Machine-learning estimates, not calculations

Formula; Case; Functional; Result
rutile (TiO2); N_O-Si_Ti complex; ML-HSE06; fixed-charge binding energy for N_O(-1) + Si_Ti(0) → N_O–Si_Ti(-1) -0.03 eV
α-Al2O3; Li_Al-S_O pair; surrogate HSE06; binding energy (attraction positive) for Li_Al(-2) + S_O(+2) → Li_Al–S_O(0) 2.82 eV